# A fitted model's guesses

ML-r²SCAN+rVV10 run on orthorhombic LuMg(1 2 1) surface (Imma) finished: vacuum work function = 3.60 eV
ML-r²SCAN+rVV10 run on orthorhombic PuSn2S4(1 0 0) surface (Cmmm) finished: vacuum work function = 4.90 eV
ML-r2SCAN run on tetragonal Au2Mo(1 1 2) surface (I4/mmm) finished: vacuum work function = 4.74 eV
ML-r2SCAN run on trigonal VTcAl(0001) surface (P-3m1) finished: vacuum work function = 4.43 eV
ML-r2SCAN run on hexagonal Sr3La3RhPd2(10-10) surface (P-62m) finished: vacuum work function = 2.47 eV
ML-r2SCAN run on tetragonal Pd3Cu2Ag(1 0 0) surface (P4/mmm) finished: vacuum work function = 4.63 eV
ML-r2SCAN run on trigonal CoGeTe4(10-13) surface (P-3m1) finished: vacuum work function = 4.92 eV
ML-r2SCAN run on trigonal TiMnAlGaRu8W8(01-12) surface (P3m1) finished: vacuum work function = 4.65 eV
ML-r2SCAN run on RhPtCuAl (F-43m), (331) surface finished: vacuum work function = 4.74 eV
ML-r2SCAN run on orthorhombic TcNb(0 0 1) surface (Pmma) finished: vacuum work function = 4.51 eV
ML-r2SCAN run on tetragonal Sc5RuIn4(1 1 0) surface (P4/mmm) finished: vacuum work function = 3.93 eV
ML-r²SCAN+rVV10 run on orthorhombic Cr2Ge2PSO2(1 0 0) surface (Amm2) finished: vacuum work function = 4.83 eV
ML-r²SCAN+rVV10 run on orthorhombic K2Pt2Sn(1 2 1) surface (Immm) finished: vacuum work function = 2.83 eV
ML-r2SCAN run on rhombohedral Nb3W5(13-41) surface (R-3m) finished: vacuum work function = 4.00 eV
ML-r2SCAN run on orthorhombic ordered Zr0.75Ti0.25(0 0 1) surface (Pmmn) finished: vacuum work function = 3.97 eV
ML-r2SCAN run on tetragonal Ca3YPd4(3 1 4) surface (I4/mmm) finished: vacuum work function = 2.85 eV